Estimated by a model fitted to DFT

orthorhombic CrB(021)/orthorhombic Co2Si(001) stack | ML-predicted r2SCAN+rVV10 | work of separation 5.65 J/m²
hexagonal ZrNi3(10-10)/tetragonal La2O2Te(102) stack | ML-predicted r2SCAN+rVV10 (remark: this method failed a lab check: work of separation) | work of separation 1.67 J/m²
InSe(0001) (P63/mmc)/cubic RbBr(100) stack | ML-predicted r2SCAN+rVV10 | work of separation 0.19 J/m²
LaInO3(001) with a Pb(001) overlayer | ML-predicted r2SCAN+rVV10 (remark: this method failed a lab check: a work of adhesion's change between two substrates) | work of separation 0.6 J/m²
orthorhombic Rb2S3(110)/hexagonal LiO(10-10) stack | ML-predicted r2SCAN+rVV10 | work of separation 0.58 J/m²
Mo2C(111) with a Pd(001) overlayer | ML-predicted r2SCAN+rVV10 (remark: this method has passed no lab check, and failed one on pairs that react) | work of separation 4 J/m²
VB(111) with a Ni(111) overlayer | ML-predicted r2SCAN+rVV10 (remark: this method has passed no lab check, and failed one on pairs that react) | work of separation 5 J/m²
monoclinic Pt6Si5(001)/hexagonal Nb4AlC3(0001) stack | ML-predicted r2SCAN+rVV10 | work of separation 4.44 J/m²
α-Ti2Se(110)/trigonal HfTe2(0001) stack | ML-predicted r2SCAN+rVV10 | work of separation 1.5 J/m²
Im-3m Ta(100) on P-3m1 CaI2(0001) | ML-predicted r2SCAN+rVV10 (remark: this method failed a lab check: work of separation) | work of separation 0.31 J/m²
cubic BN(110)/monoclinic LaTaO4(001) stack | ML-predicted r2SCAN+rVV10 | work of separation 0.73 J/m²
tetragonal TiAlN2(001) [rock salt (100)]/orthorhombic V3B4(112) stack | ML-predicted r2SCAN+rVV10 | work of separation 2.78 J/m²